Machine-learning estimates, not calculations

With surrogate r²SCAN+rVV10, we obtain for cubic ZnSe(111)B covered by tetragonal Ga2Te5(100) a work of separation (WoS) of 0.53 J/m^2.